## ScAl$_{2}$CuSiNi in R3m
ML-r2SCAN results
room-temperature resistivity: 13 μΩ cm

## CaGa2SnN4 in I-42m
ML-r2SCAN results
isotopically pure average lattice thermal conductivity at 300 K (r2SCAN, BTE): 24 W/(m K)

## film of cubic FeSi(110) on orthorhombic TcP$_{3}$(100)
ML-r2SCAN+rVV10 with HSE06 band edges results
E$_{v}$(FeSi) - E$_{v}$(TcP$_{3}$): 0.0 eV

## SrCu$_{4}$In$_{2}$ in I4/mcm
ML-r2SCAN results
predicted band gap: 0.0 eV

## Au(001)/Al-terminated V$_{2}$AlC(0001) interface
ML-r2SCAN+rVV10 results
remark: this method failed a lab check
work of interfacial separation per unit area: 3.3 J m⁻²

## Nb$_{2}$O$_{5}$–TiO$_{2}$ glass (88.7 mol% Nb$_{2}$O$_{5}$, 11.3 mol% TiO$_{2}$)
ML-r2SCAN results
remark: a learned potential made the glass
zero-frequency dielectric constant: 25

## ZnNiSn in F$\bar{4}$3m
ML-PBEsol results
room-temperature resistivity: 6 μΩ cm

## In$_{0.3125}$Al$_{0.125}$Ga$_{0.5625}$N/InAlN (18.75% In) heterostructure, (0001) orientation, at the in-plane lattice constant of In$_{0.1875}$Ga$_{0.8125}$N
ML-HSE06 with spin–orbit coupling results
remark: this method failed a lab check
E$_{v}$(In$_{0.3125}$Al$_{0.125}$Ga$_{0.5625}$N) - E$_{v}$(In$_{0.1875}$Al$_{0.8125}$N): 0.4 eV